ML-r2SCAN predicts that a (110) slab of Ca2ZrSnGe2O10 (P-1) (from the bulk band edges) has an ionization energy of 7.51 eV.